According to ML-DFT-r2SCAN, Ni<sub>2</sub>ThGe<sub>2</sub> (space group I4/mmm, #139) has an interband contribution to ε<sub>2</sub> at 5 eV of 11.4.

According to ML-DFT-r2SCAN, AgPd<sub>2</sub>Mg<sub>7</sub> (space group P3m1, #156) has an interband contribution to ε<sub>2</sub> at 5 eV of 2.17.

According to ML-DFT-r2SCAN, Au<sub>2</sub>Sr (space group Imma, #74) has an interband contribution to ε<sub>2</sub> at 5 eV of 5.05.

According to ML-r2SCAN+rVV10, NiV<sub>2</sub>S<sub>6</sub> (space group C2/m, #12) has an interband contribution to ε<sub>2</sub> at 5 eV of 8.6.